Estimated by a model fitted to DFT

At the estimated HSE06 level, a nearest-neighbor pair of Si replacing an O atom and substitutional Mg on the Al sublattice in α-Al2O3 (remark: shallow levels aren't counted) shows a thermodynamic charge transition level (-1/-2) from the valence band of 4.87 eV.